Compound & Method & Remark & Separation work [J/m2] \\
\hline
Ag (001) in contact with TiO2-terminated SrTiO$_3$ (001) & ML-r2SCAN+rVV10 & this method failed a lab check & 0.90 \\